Estimates for ideal, clean interfaces

B2 PrCd(111)/cubic Si(100) stack by ML-estimated r²SCAN+rVV10 (remark: this method failed a lab check: work of separation) → work of separation (WoS) 2.73 J/m2
FeSi-type PdGa(100)/orthorhombic NiSi(011) stack by ML-estimated r²SCAN+rVV10 → work of separation (WoS) 2.59 J/m2
Pm-3m Fe4N(111) on Fd-3m LaPt2(111) by ML-estimated r²SCAN+rVV10 → work of separation (WoS) 3.04 J/m2
B3 BeTe(110)/rhombohedral CaSnF6(01-12) stack by ML-estimated r²SCAN+rVV10 → work of separation (WoS) 0.81 J/m2
CoSi(110) (FeSi type) with an Al(001) overlayer by ML-estimated r²SCAN+rVV10 (remark: this method has passed no lab check, and failed one on pairs that react) → interfacial cleavage energy 2.43 J/m2
hexagonal Ru(10-10)/orthorhombic CuSe2(010) stack by ML-estimated r²SCAN+rVV10 → work of separation (WoS) 2.68 J/m2
tetragonal PbTiO3(210)/rhombohedral RbTmS2(10-14) stack by ML-estimated r²SCAN+rVV10 → work of separation (WoS) 1.33 J/m2
hexagonal Ti2GaC(0001)/rhombohedral double perovskite Ba2BiSbO6(10-11) stack by ML-estimated r²SCAN+rVV10 (remark: this method failed a lab check: work of separation) → work of separation (WoS) 4.24 J/m2